A fitted model's guesses for possibly hypothetical materials (not calculations).

We ran ML-r2SCAN on MgCr in Cmcm, no. 63 and found that its CIELAB lightness is 80.

When PtBi3 in Im-3, no. 204 is calculated with ML-r2SCAN+rVV10, the CIELAB lightness is 82.

When Sc4PdAu2As in R-3m, no. 166 is calculated with ML-r2SCAN, the CIELAB lightness is 68.

We ran ML-r2SCAN on Ho4Ga3Si in P-3m1, no. 164 and found that its CIELAB lightness is 74.

We ran ML-r2SCAN on LaRh2In in Fm-3m and found that its CIELAB lightness is 75.

When Ba16Sr8LiFe2Au6N3 in I4mm, no. 107 is calculated with ML-r2SCAN, the CIELAB lightness is 72.

When HfAuSnSe3 in Cmcm, no. 63 is calculated with ML-r2SCAN+rVV10, the CIELAB lightness is 72.

We ran ML-r2SCAN on LuWNi2 in P4/mmm, no. 123 and found that its CIELAB lightness is 79.

When SrLi3Si in P4/nmm, no. 129 is calculated with ML-r2SCAN, the CIELAB lightness is 69.

When Nb2Ti2Pd in C2/m, no. 12 is calculated with ML-r2SCAN, the CIELAB lightness is 83.

We ran ML-r2SCAN on AlRuIrZn in F-43m, no. 216 and found that its CIELAB lightness is 67.

When Ca2CdGa2 in C2/m, no. 12 is calculated with ML-r2SCAN, the CIELAB lightness is 80.

We ran ML-r2SCAN on HfTi4W4 in I4/m, no. 87 and found that its CIELAB lightness is 78.

We ran ML-r2SCAN+rVV10 on Sr2La2GeSb4 in Cmme and found that its CIELAB lightness is 68.

We ran ML-r2SCAN on Co4PtGa5 in P4/mmm and found that its CIELAB lightness is 73.

We ran ML-r2SCAN on Zr3InAl8 in P3m1, no. 156 and found that its CIELAB lightness is 80.

When BaGa3Mn4 in P4/mmm, no. 123 is calculated with ML-r2SCAN, the CIELAB lightness is 76.

We ran ML-r2SCAN on Zr6C4S in C2/m and found that its CIELAB lightness is 71.

When Zr6Ir5 in Immm, no. 71 is calculated with ML-r2SCAN, the CIELAB lightness is 76.

When HfAl5 in Cmmm, no. 65 is calculated with ML-r2SCAN, the CIELAB lightness is 84.

We ran ML-r2SCAN on Y2Pd3Zn4 in C2/m and found that its CIELAB lightness is 81.

When KMn3 in Pm-3n, no. 223 is calculated with ML-r2SCAN, the CIELAB lightness is 73.

We ran ML-r2SCAN on Mg6YGa in I4/mmm, no. 139 and found that its CIELAB lightness is 89.

When Cu6GeIn in P-6m2, no. 187 is calculated with ML-r2SCAN, the CIELAB lightness is 80.